Estimates, from a fitted model

For each compound: ML-estimated highest Γ-point phonon frequency [meV]; ML-estimated hardness [GPa]
Al1 N3 Zr4 is 66 2.82
Ta0.3924Nb0.5886B2 is 100 23.7
C2 Cu1 Li1 is 240 4.02
H8 K1 Li4 Y1 is 160 3.02
B2 La1 O6 Rb3 is 160 3.48
B3 O8 V1 is 190 6.3
Cr1 Ge1 O2 is 80 6.9
Be0.99Al1.9917Zn0.01Cr0.0067Cu0.0016O4 is 110 17.7
Cu1 Na1 Ta2 is 37 4.74
ZrAs0.94P0.06 is 38 6.6
Mo3 Se8 W1 is 44 3.92
Br8 O1 P1 Sb1 is 100 0.78
Ge1 Sn1 Te1 is 24 1.62
B2 Cd1 S4 is 93 4.39
HfNaF7 (Pnma) is 80 2.00
Rb3Er2I8.91Br0.09 is 20 0.61
Br6 Na2 Pd1 is 32 0.74
Si3GaN5 is 130 23.7
F6 Mg2 Zn1 (Fm-3m, cubic) is 68 4.05
Li2 Si13 Ti6 (C2/m, monoclinic) is 58 9.1
Ag1 F7 O4 V1 Y3 is 100 5.3
C1 Cl2 F15 K2 Te1 is 130 0.70
Al3 Tb5 (I4/mcm, tetragonal) is 30 3.27
F6MoNa2 is 75 2.60
Mn0.03Co0.97Te1.88 is 29 3.71
Ir1 S3 Sr1 is 46 4.48
ZnTiN2 is 95 10.5
Sr0.75Zn0.25Se is 25 2.00
Ag4 B1 Dy3 S8 is 76 2.25
SrAlCH is 200 6.6
BiAs is 19 0.53
Zr0.99Ta0.01C0.99 is 57 26.0